Approximate values: calculated results with some random noise added.

In the approximate DFT (r2SCAN) description of the La–H complex (La$_{Zr}$–H$_{i}$) in HZO (HfZrO$_4$) (Pc, no. 7, ordered mixed crystal), the metastable charge-state transition level (-1/0) referenced to the VBM is 4.55 eV.
Approximate DFT (r2SCAN) predicts the metastable charge-state transition level (+1/+2) referenced to the VBM for N on O's site next to a vacancy of Zn in wurtzite ZnO (P63mc) (remark: N_O–v_Zn can rearrange into a lower defect) to be -0.1 eV.
Property: metastable charge-state transition level (+4/+5) referenced to the VBM; system: the F–N complex (F$_{O}$–N$_{O}$) in anatase titanium dioxide (I4$_1$/amd, no. 141); approximate hybrid DFT (HSE06) value: 2.23 eV.
The short answer is that the approximate hybrid DFT (HSE06) metastable charge-state transition level (-6/-5) referenced to the VBM for the P–H complex (P$_{Si}$–H$_{i}$) in zircon-type hafnium silicate (remark: the host may rearrange around P_Si–H_i(-6); some electrons of P_Si–H_i(-6) may be the host's own; P_Si–H_i(-6) may not be converged) is 6.1 eV.
For a system consisting of the Ca–N complex (Ca$_{Y}$–N$_{O}$) in cubic yttrium oxide (Ia$\bar{3}$, no. 206), the approximate DFT (r2SCAN) metastable charge-state transition level (-1/0) referenced to the VBM is about 1.8 eV.
The approximate DFT (r2SCAN) data give the metastable charge-state transition level (-1/0) referenced to the VBM for the In–vacancy complex (In$_{Ga}$–Va$_{As}$) in zinc-blende gallium arsenide (F$\bar{4}$3m, no. 216) as about 0.4 eV.
